Machine-learning estimates, not calculations

formula & space group & case & functional & remark & result \\
\hline
HfZrO4 & Pc & complex of a P-for-O substitution and a Si-for-Hf substitution (P_O–Si_Hf), ordered mixed crystal & ML-HSE06 & shallow levels aren't counted & E(+5/+3) - E_VBM 2.23 eV \\
monoclinic HfO2 & P21/c & Cu on Hf's site next to Sn on Hf's site & estimated HSE06 & shallow levels aren't counted & E_CBM - E(-3/-5) 0.7 eV \\
monoclinic ZrO2 & P21/c & complex of a Cd-for-Zr substitution and an O-on-Zr antisite (Cd_Zr–O_Zr) & ML-predicted HSE06 & shallow levels aren't counted & E(-3/-4) - E_VBM 3.66 eV \\
4H-SiC & - & complex of a Hf-for-C substitution and a Si-on-C antisite (Hf_C–Si_C) & ML-HSE06 & shallow levels aren't counted & E(+3/+2) - E_VBM 0.2 eV \\
β-Si3N4 & - & N-vacancy-assisted migration of N-site As, singly negative & ML-estimated r²SCAN & - & migration barrier 4.85 eV \\
rutile GeO2 & - & In hopping between interstitial positions, singly positive & ML-predicted r²SCAN & - & migration barrier 0.62 eV \\
cubic In2O3 & - & complex of a W-for-In substitution and Ni in an interstitial position (W_In–Ni_i) & ML-HSE06 & shallow levels aren't counted & E(+3/+2) - E_VBM 2.32 eV \\
C & Fd-3m & complex of a single vacancy and F in an interstitial position (V_C–F_i) & ML-estimated HSE06 & shallow levels aren't counted & E(+1/0) - E_VBM 0.82 eV \\
beta-Ga2O3 & - & complex of a Si-for-Ga substitution and Cr in an interstitial position (Si_Ga–Cr_i) & surrogate HSE06 & - & complex binding energy (energy released on pairing) for Si_Ga (q = +1) + Cr_i (q = +3) -> (Si_Ga-Cr_i) (q = +4) -1.03 eV \\
InP & - & complex of a Be-for-In substitution and a Li-for-In substitution (Be_In–Li_In) & estimated HSE06 & - & complex binding energy (energy released on pairing) for EF at midgap -0.4 eV \\
MgO & Fm-3m & Sc on Mg's site next to interstitial H & ML-HSE06 & - & complex binding energy (energy released on pairing) for Sc_Mg (q = +1) + H_i (q = +1) -> (Sc_Mg-H_i) (q = +2) -0.45 eV \\
GaN & - & complex of a B-for-Ga substitution and a B-for-Ga substitution (B_Ga–B_Ga) & ML-predicted HSE06 & shallow levels aren't counted & E(+1/0) - E_VBM 0.6 eV \\
CuAu-I ordered InGaAs2 & P-4m2 & vacancy of Ga next to interstitial O, an ordered alloy & ML-predicted HSE06 & - & complex binding energy (energy released on pairing) for EF at midgap 0.87 eV \\
alpha-quartz SiO2 & - & complex of a Ba-for-Si substitution and a N-for-O substitution (Ba_Si–N_O) & surrogate HSE06 & shallow levels aren't counted & E(-1/-2) - E_VBM 5.12 eV \\
AlN & - & complex of a Ge-for-Al substitution and a Na-for-Al substitution (Ge_Al–Na_Al) & estimated HSE06 & shallow levels aren't counted & E(+1/0) - E_VBM 0.76 eV \\
corundum Al2O3 & - & Se hopping between interstitial positions, doubly negative & ML-estimated r²SCAN & - & migration barrier 1.95 eV \\
orthorhombic Si2N2O & - & Bi hopping between interstitial positions, singly positive & ML-predicted r²SCAN & - & migration barrier 0.87 eV \\
Ge & - & complex of a substitutional As dopant and Na in an interstitial position (As_Ge–Na_i) & ML-predicted HSE06 & - & complex binding energy (energy released on pairing) for neutral defects 0.11 eV \\